Machine-learning estimates, not calculations

ML-predicted HSE06 gives substitutional F on the O site immediately neighbouring Te on the O sublattice in polar orthorhombic HfO2 (remark: shallow levels aren't counted) a transition level above valence band (+5/+3) of 1.04 eV. ML-HSE06 predicts that Ba in place of one Ga atom beside an Al atom occupying a Ga site in beta-Ga2O3 in C2/m (remark: shallow levels aren't counted) has a thermodynamic charge transition level (0/-1) from the valence band of 1.31 eV.